DyCoAl4 (Pmma)
functional: ML-DFT-r2SCAN
room-temperature resistivity: 41.0 μΩ-cm

Ca (Im-3m), isolated Ga impurity
functional: ML-DFT-r2SCAN
solution energy relative to the elemental solute: -0.30 eV

Sr2GeF8 (C2/m)
functional: ML-DFT-r2SCAN
electron effective mass m*: 0.71 mₑ

Zr (P6/mmm), isolated Si impurity
functional: ML-DFT-r2SCAN
solution energy relative to the elemental solute: -0.95 eV

NaNdPd2 (Immm)
functional: ML-DFT-r2SCAN
G: 20.7 GPa

Ti6C2O (P42/mnm), one carbon and one titanium atom with their lattice sites swapped, charge: 0
functional: ML-DFT-r2SCAN
ΔE for site exchange of a nearby atom pair: 10.51 eV

Hf9ScZnIn4 (P-3m1), one indium and one hafnium atom with their lattice sites swapped, charge: 0
functional: ML-DFT-r2SCAN
ΔE for site exchange of a nearby atom pair: 0.81 eV

Ti2PTe2 (P-3m1)
functional: ML-r2SCAN+rVV10
predicted Eg: 0.00 eV

V2Mo2C3 (I4/mmm)
functional: ML-DFT-r2SCAN
formation energy per atom: -0.30 eV atom⁻¹

YLa3Ru (P21/m)
functional: ML-DFT-r2SCAN
Drude plasma energy ħΩ_p: 2.07 eV

FrHgSb (P63mc)
functional: ML-DFT-r2SCAN
G: 12.4 GPa

SmLaNi6Rh2B2 (P6/mmm)
functional: ML-DFT-r2SCAN
remark: 4f levels left out
predicted Eg: 0.00 eV